Calculated results with some random noise added

compound  space group  system  functional  remark  result
HfO2  Pca21  Ru migration by the interstitial mechanism, polar orthorhombic, charge +1, unpaired electrons: 1  approximate r²SCAN  -  migration barrier (along [0 0 1]) 2.33 eV
4H-SiC  P63mc, No. 186  C-vacancy-assisted migration of C-site O, q=0  approximate HSE06  -  migration barrier (within the (0 0 1) plane) 3.45 eV
GeO2  P42/mnm  Ta migration by the interstitial mechanism, rutile, charge +5  approximate r²SCAN  r2SCAN's barrier changed by -0.85 eV from the smaller supercell to the larger, so it may not be converged in the cell's size; In r2SCAN a form with the displaced host atom further from the guest, or the host further rearranged, lies up to 0.8 eV below the lowest compact form  migration barrier (in all three dimensions) 2.23 eV
bixbyite Sc2O3  Ia-3, No. 206  migration of the Sn interstitial, q=0  approximate HSE06  -  migration barrier (in all three dimensions) 2.18 eV